Surrogate-model predictions

| Formula | Theory | Remark | Result |
|---|---|---|---|
| Ag (001) bonded to anti-CdI2-type Nb2C (01−11) | ML-r2SCAN+rVV10 | this method has passed no lab check, and failed one on pairs that react | interfacial cleavage energy 2.39 J/m2 |
| Fm-3m Pt(110) on Pm-3m ScPd3(110) | ML-r2SCAN+rVV10 | - | work of separation (WoS) 5.25 J/m2 |